{"compound": "tetragonal KNa2TaSe4", "space_group": "I-42m, tetragonal", "method": "ML-r²SCAN+rVV10", "hole mass [m_e]": 1.5}
{"compound": "N17H16O3S", "space_group": "P-1", "method": "ML-r²SCAN+rVV10", "estimated band gap [eV]": 2.6}
{"compound": "C12H8N2O4S", "space_group": "C2/c", "method": "ML-HSEsol", "electronic permittivity": 3.2}
{"compound": "In0.59Sn0.26Zr0.15O1.71 glass", "method": "ML-r²SCAN+rVV10", "remark": "a learned potential made the glass", "density [g/cm³]": 6.6}